## Al7BN8 (space group Cm, monoclinic)
ML-DFT-r2SCAN results
direction-averaged coefficient of linear thermal expansion (CLTE) at 300 K: 4 10⁻⁶/K

## K7Mo3O13 (space group Cmc21)
ML-r2SCAN, quasi-harmonic to first order results
average linear CTE at 300 K (r2SCAN): 22 10⁻⁶/K

## Pt3Sb2 (space group Pmm2, orthorhombic)
ML-DFT-r2SCAN results
direction-averaged coefficient of linear thermal expansion (CLTE) at 300 K: 11 10⁻⁶/K

## ZnAlAsSe (space group R3m, rhombohedral)
ML-r2SCAN, quasi-harmonic to first order results
average linear CTE at 300 K (r2SCAN): 7 10⁻⁶/K

## AuHg2Sn (space group Cmce, orthorhombic)
ML-r2SCAN+rVV10, quasi-harmonic to first order results
average linear CTE at 300 K (r2SCAN): 22 10⁻⁶/K

## Pt3Si7 (space group Im-3m, cubic)
ML-r2SCAN, quasi-harmonic to first order results
average linear CTE at 300 K (r2SCAN): 9 10⁻⁶/K

## YMn27Si6Pd (space group Immm)
ML-r2SCAN, quasi-harmonic to first order results
average linear CTE at 300 K (r2SCAN): 15 10⁻⁶/K

## CaC18 (space group P-62m, hexagonal)
ML-DFT-r2SCAN results
direction-averaged coefficient of linear thermal expansion (CLTE) at 300 K: 6 10⁻⁶/K

## Nb2O5 (space group C2/c, monoclinic)
ML-r2SCAN, quasi-harmonic to first order results
average linear CTE at 300 K (r2SCAN): 4 10⁻⁶/K

## FeIr2 (space group I4/mmm, tetragonal)
ML-r2SCAN, quasi-harmonic to first order results
average linear CTE at 300 K (r2SCAN): 8 10⁻⁶/K

## Mn2VO5 (space group C2/c, monoclinic)
ML-r2SCAN, quasi-harmonic to first order results
average linear CTE at 300 K (r2SCAN): 6 10⁻⁶/K

## Sc5TaV2N8 (space group P-62c, hexagonal)
ML-r2SCAN, quasi-harmonic to first order results
average linear CTE at 300 K (r2SCAN): 7 10⁻⁶/K